ML estimates for real and hypothetical materials (not calculations)

We ran ML-r2SCAN+rVV10 on Sr6Ga2ON in P21/c and found that its resistivity times mean free path along worst axis is 60 ×10⁻¹⁶ Ω m².

When Au<sub>14</sub>Pd<sub>6</sub>Cu<sub>3</sub>In<sub>7</sub> in #123 is calculated with ML-r2SCAN meta-GGA, the resistivity times mean free path along worst axis is 13.1 ×10⁻¹⁶ Ω m².

We ran ML-r2SCAN meta-GGA on PtRh<sub>2</sub>Cr<sub>5</sub> in #139 and found that its resistivity times mean free path along worst axis is 13.2 ×10⁻¹⁶ Ω m².

We ran ML-r2SCAN meta-GGA on ScYCaGe<sub>2</sub>As<sub>2</sub> in #71 and found that its resistivity times mean free path along worst axis is 75 ×10⁻¹⁶ Ω m².

When ZnRh<sub>2</sub>B<sub>2</sub> in #139 is calculated with ML-r2SCAN meta-GGA, the resistivity times mean free path along worst axis is 65 ×10⁻¹⁶ Ω m².

When CaMg6In6 in Immm is calculated with ML-r2SCAN meta-GGA, the resistivity times mean free path along worst axis is 20.7 ×10⁻¹⁶ Ω m².

When Bi<sub>3</sub>Pt<sub>8</sub>Ba<sub>3</sub> in #12 is calculated with ML-r2SCAN+rVV10, the resistivity times mean free path along worst axis is 49.0 ×10⁻¹⁶ Ω m².

When Pd<sub>2</sub>RuSn<sub>8</sub> in #71 is calculated with ML-r2SCAN meta-GGA, the resistivity times mean free path along worst axis is 25.8 ×10⁻¹⁶ Ω m².

When WRu5Ge4 in P4/mmm is calculated with ML-r2SCAN meta-GGA, the resistivity times mean free path along worst axis is 29.9 ×10⁻¹⁶ Ω m².

When AuFeBaCa in #38 is calculated with ML-r2SCAN meta-GGA, the resistivity times mean free path along worst axis is 63 ×10⁻¹⁶ Ω m².

We ran ML-r2SCAN meta-GGA on Ga<sub>5</sub>RuCo<sub>4</sub> in #123 and found that its resistivity times mean free path along worst axis is 32.8 ×10⁻¹⁶ Ω m².

When In<sub>5</sub>CuPtSr in #44 is calculated with ML-r2SCAN meta-GGA, the resistivity times mean free path along worst axis is 21.9 ×10⁻¹⁶ Ω m².

When Rh<sub>14</sub>PdIr<sub>2</sub>Sc<sub>24</sub>Li<sub>7</sub> in #65 is calculated with ML-r2SCAN meta-GGA, the resistivity times mean free path along worst axis is 28.9 ×10⁻¹⁶ Ω m².

We ran ML-r2SCAN meta-GGA on Ir<sub>4</sub>FeZn<sub>6</sub>VSr<sub>2</sub> in #189 and found that its resistivity times mean free path along worst axis is 46.2 ×10⁻¹⁶ Ω m².

When BiAg<sub>3</sub>Sr<sub>4</sub> in #139 is calculated with ML-r2SCAN meta-GGA, the resistivity times mean free path along worst axis is 34.4 ×10⁻¹⁶ Ω m².

We ran ML-r2SCAN meta-GGA on HfIn8Zn2 in C2/m and found that its resistivity times mean free path along worst axis is 19.7 ×10⁻¹⁶ Ω m².

When Ir<sub>3</sub>La<sub>4</sub>Si<sub>8</sub> in #147 is calculated with ML-r2SCAN+rVV10, the resistivity times mean free path along worst axis is 49.6 ×10⁻¹⁶ Ω m².

We ran ML-r2SCAN meta-GGA on Pd4Ge3 in R-3 and found that its resistivity times mean free path along worst axis is 25.3 ×10⁻¹⁶ Ω m².

We ran ML-r2SCAN+rVV10 on AuLa<sub>6</sub>Se<sub>5</sub> in #12 and found that its resistivity times mean free path along worst axis is 44.4 ×10⁻¹⁶ Ω m².

When AlGa<sub>2</sub>CuSr in #119 is calculated with ML-r2SCAN meta-GGA, the resistivity times mean free path along worst axis is 15.5 ×10⁻¹⁶ Ω m².

We ran ML-r2SCAN+U on NiLaCaO<sub>4</sub> in #107 and found that its resistivity times mean free path along worst axis is 260 ×10⁻¹⁶ Ω m².

We ran ML-r2SCAN meta-GGA on Cr<sub>8</sub>N<sub>5</sub> in #166 and found that its resistivity times mean free path along worst axis is 44.7 ×10⁻¹⁶ Ω m².

We ran ML-r2SCAN+rVV10 on Bi<sub>4</sub>In<sub>3</sub>Ca in #12 and found that its resistivity times mean free path along worst axis is 22.4 ×10⁻¹⁶ Ω m².

We ran ML-r2SCAN meta-GGA on Zn3Cu7Ni9Mo21 in P-31m and found that its resistivity times mean free path along worst axis is 24.8 ×10⁻¹⁶ Ω m².